Estimates from a network trained on simulations for materials that may not exist (not first-principles results):

Calculations on amorphous Sb32Te52Ge16 with ML-r²SCAN with HSE06's shift (remark: a learned potential made the glass; this method failed a lab check) yield a predicted Tauc gap energy E<sub>T</sub> of 0.57 eV.

With ML-r²SCAN with HSE06's shift, we obtain for glassy SnZnInWO<sub>x</sub> (Sn:Zn:In:W = 40:30:24:6) (remark: a learned potential made the glass; this method failed a lab check) a predicted Tauc gap energy E<sub>T</sub> of 2.59 eV.

With ML-r²SCAN with HSE06's shift, we obtain for glassy SiTiBO<sub>x</sub> (Si:Ti:B = 72:16:12) (remark: a learned potential made the glass; this method failed a lab check) a predicted Tauc gap energy E<sub>T</sub> of 5.07 eV.

With ML-r²SCAN with HSE06's shift, we obtain for amorphous Ge10Si10S80 (remark: a learned potential made the glass; this method failed a lab check) a predicted Tauc gap energy E<sub>T</sub> of 2.46 eV.

Calculations on glassy zirconium titanium oxide (Zr<sub>0.97</sub>Ti<sub>0.03</sub>O<sub>2</sub>) with ML-r²SCAN with HSE06's shift (remark: a learned potential made the glass; this method failed a lab check) yield a predicted Tauc gap energy E<sub>T</sub> of 4.85 eV.

Calculations on glassy Ge–As–Se (26 at.% Ge, 40 at.% As and 34 at.% Se) with ML-r²SCAN with HSE06's shift (remark: a learned potential made the glass; this method failed a lab check) yield a predicted Tauc gap energy E<sub>T</sub> of 1.02 eV.

Calculations on amorphous Si62Hf19Nb11Ga8 oxide with ML-r²SCAN with HSE06's shift (remark: a learned potential made the glass; this method failed a lab check) yield a predicted Tauc gap energy E<sub>T</sub> of 4.81 eV.

Calculations on glassy lanthanum niobium oxide (Nb/(La+Nb) = 0.15) with ML-r²SCAN with HSE06's shift (remark: a learned potential made the glass; this method failed a lab check) yield a predicted Tauc gap energy E<sub>T</sub> of 4.64 eV.